Q: What does ML-r²SCAN give for hexagonal Nb<sub>4</sub>GaGeC<sub>2</sub> [P-6m2, #187]?
A: The unscreened plasma frequency is 4.23 eV.

Q: What does an ML model of the study of adsorption in HSE06+D4 (starting from r²SCAN's structures) give for monoclinic Zn<sub>3</sub>Ti<sub>3</sub>O<sub>8</sub>(001) surface [C2/m, #12]?
A: The CO adsorption energy (HSE06+D4) is -0.66 eV.